# Properties predicted by machine learning for possibly hypothetical materials (not first-principles results)

compound, symmetry, case, method, surface energy per unit area [J m-2]
Li3AsSe3, R3c, (01-12) surface, ML-DFT (r2SCAN), 0.27
trigonal RbScS2(10-10) slab, P-3m1, -, ML-DFT (r2SCAN), 0.48
tetragonal Ba4Ga8TiGe3N16(114) slab, I-4m2, -, ML-DFT (r2SCAN), 1.40
orthorhombic SmCoH3(010) slab, Cmcm, -, ML-DFT (r2SCAN), 0.92
tetragonal Al7Pd2Rh3Au2(101) slab, P4/mmm, -, ML-DFT (r2SCAN), 1.49
Sr2CaF6, P3112, (0001) surface, ML-r2SCAN+rVV10, 0.64
orthorhombic CaMn2O4(001) slab, Cmce, -, ML-DFT (r2SCAN), 1.05
orthorhombic CuHPO3·2H2O(010) slab, P212121, -, ML-DFT (r2SCAN), 0.31
orthorhombic Sc3SiS2(112) slab, Immm, -, ML-DFT (r2SCAN), 0.81
cubic Ca4C(100) slab, Pm-3m, -, ML-DFT (r2SCAN), 0.48
orthorhombic CaYSc4O8(100) slab, Pmn21, -, ML-DFT (r2SCAN), 1.25
orthorhombic ScZrN2(111) slab, Pnma, -, ML-DFT (r2SCAN), 1.94
orthorhombic Zr3CP2(001) slab, Immm, -, ML-DFT (r2SCAN), 1.24
rhombohedral BaPdPt2(10-11) slab, R-3m, -, ML-DFT (PBEsol), 1.21
trigonal BaSrGa4Ge4(11-20) slab, P3m1, -, ML-DFT (r2SCAN), 0.70
trigonal Cs2Bi6S9(0001) slab, P-31m, -, ML-DFT (r2SCAN), 0.18